rhombohedral LaBiO₃ in R3m, no. 160 | ML-DFT-r2SCAN | hole effective mass m_h* in the (001) plane: 3.4 m₀
orthorhombic Sr₂V₂O₇ (strontium pyrovanadate) in Fdd2, no. 43 | ML-DFT-r2SCAN | minimum lattice thermal conductivity: 0.98 W/mK
orthorhombic Pb₂OBrF in Cmme, no. 67 | ML-DFT-r2SCAN | hole effective mass along c: 1.73 m₀
amorphous Ti₀.₂₉Nb₀.₂₆Hf₀.₂₆La₀.₁₉O₂.₀₃₅ | ML-r²SCAN with HSE06's shift (remark: a learned potential made the glass; this method failed a lab check) | index of refraction at 633 nm: 2.183
Ca2Ga2O5 in P-3m1, at 300 K | ML-r²SCAN+rVV10 | lattice thermal conductivity: 9.9 W/mK
orthorhombic Pa₂ZrSe₁₀ in Iba2, no. 45 | ML-r²SCAN+rVV10 and r²SCAN | max. polar LO freq.: 285 cm-1
MnCr2Fe2Ni in Imma | ML-DFT-r2SCAN | ε_2 at 0.5 eV excluding the intraband (Drude) term: 56
hexagonal Ta₄SiC₂P in P-6m2, no. 187 | ML-DFT-r2SCAN | ε_2 at 5 eV excluding the intraband (Drude) term: 10.5